These calculated values have been blurred a little, so none is exact

We ran approximate r2SCAN on the W interstitial carrying total charge +6 in HfO2 [Pca21] (polar orthorhombic) and found that its migration enthalpy (along [0 0 1]) is 2.68 eV.